Estimates from a network trained on simulations for materials that may not exist (not first-principles results)

When the Be3Pd/hafnium oxide interface is calculated with ML-r2SCAN (remark: a learned potential made the glass; this method failed a lab check), the eWF is 3.61 eV.
We ran ML-r2SCAN on the crystalline W3Ir/zirconia interface (remark: a learned potential made the glass; this method failed a lab check) and found that its eWF is 4.17 eV.
When the largely disordered Ag3W/alumina interface, with 2 O/nm² at the interface is calculated with ML-r2SCAN (remark: a learned potential made the glass; this method failed a lab check), the eWF is 4.59 eV.
When crystalline Fe on amorphous HfO2 with 7 O/nm² between them is calculated with ML-r2SCAN (remark: a learned potential made the glass; this method failed a lab check), the eWF is 5.01 eV.
We ran ML-r2SCAN on the crystalline MoWN2/hafnium oxide interface, with 4.5 O/nm² at the interface (remark: a learned potential made the glass; this method failed a lab check) and found that its eWF is 4.90 eV.
We ran ML-r2SCAN on the crystalline Ta3ZrC4/hafnium oxide interface (remark: a learned potential made the glass; this method failed a lab check) and found that its eWF is 3.89 eV.
When largely disordered LuZn on amorphous ZrO2 is calculated with ML-r2SCAN (remark: a learned potential made the glass; this method failed a lab check), the eWF is 3.54 eV.
When Fe3Ca on amorphous HfO2 with 7 O/nm² between them is calculated with ML-r2SCAN (remark: a learned potential made the glass; this method failed a lab check), the eWF is 3.58 eV.
When the La3Al/silica interface is calculated with ML-r2SCAN (remark: a learned potential made the glass; this method failed a lab check), the eWF is 3.14 eV.
When the PtY/alumina interface is calculated with ML-r2SCAN (remark: a learned potential made the glass; this method failed a lab check), the eWF is 3.52 eV.
We ran ML-r2SCAN on the Ta3Mn/hafnium silicate interface, with 7 O/nm² at the interface (remark: a learned potential made the glass; this method failed a lab check) and found that its eWF is 4.47 eV.
We ran ML-r2SCAN on the titanium trialuminide/hafnium silicate interface (remark: a learned potential made the glass; this method failed a lab check) and found that its eWF is 3.90 eV.
When the Pd3Ba/alumina interface is calculated with ML-r2SCAN (remark: a learned potential made the glass; this method failed a lab check), the eWF is 3.71 eV.
When the HfTa/zirconia interface, with 7 O/nm² at the interface is calculated with ML-r2SCAN (remark: a learned potential made the glass; this method failed a lab check), the eWF is 3.61 eV.
We ran ML-r2SCAN on HfZr on amorphous HfSiO4 with 7 O/nm² between them (remark: a learned potential made the glass; this method failed a lab check) and found that its eWF is 3.87 eV.
When the largely disordered lanthanum/hafnium silicate interface is calculated with ML-r2SCAN (remark: a learned potential made the glass; this method failed a lab check), the eWF is 3.65 eV.